Estimates, from a fitted model

# ML-estimated elastic stiffness constant C11 [GPa]; ML-estimated fusion temperature [kelvin]; ML-estimated shear modulus [GPa]
Br3CdK | 35, 703, 9.4
Cu0.7Rh0.3Y4 | 68, 1162, 18.9
Mo3Sb5.39Te1.61 | 180, 1495, 63
V0.71Cr0.29 | 280, 1973, 53
La1.64Sr0.36CuO4 | 240, 1940, 71
TlFeSe3 | 45, 829, 12.7
KAlAsClO8 | 90, 804, 22.9
K17V3PbO18 | 58, 1055, 13.7
Fe0.19Ni0.81 (No. 225) | 240, 1628, 83
ZnCd3TeS3 | 80, 1449, 19.5
VNi5 | 280, 1495, 87
NiB2 | 380, 1679, 115
antimony(V) fluoride (SbF5) (No. 194) | 31, 350, 13.4
Fe0.87Co0.13 (No. 229) | 220, 1711, 77
Na0.4K0.6F | 76, 1055, 21.0
Ti0.23V0.77 | 180, 1817, 37.9
Zn5Al2Se8 | 72, 1569, 26.2
Nb3.68Ta0.32N4.6O0.48 | 547, 2402, 155
Fe0.9Zn0.1F2 | 130, 1301, 34.5
F2 | 6.3, 78.0, 3.52
Fe0.3Ni3.7 (No. 225) | 260, 1656, 86
Gd3Bi5S12 | 72, 1352, 27.3
CsCo3C3IO12 | 120, 1077, 25.8
Fe0.22Ni0.78 | 250, 1641, 85
Ru0.02V0.98Si2 | 360, 1945, 149
AgRbF2 | 61, 814, 11.5
CeAs12Pd4 | 170, 1148, 44.6
Al2Hf2O7 | 400, 2318, 124
Fe0.3395Zn0.6035O | 210, 1765, 48.5
SiCoPb | 180, 1021, 49.3
Sn0.4Ti0.6O2 | 290, 1903, 109
Cr3Al (Pm-3n) | 250, 1837, 93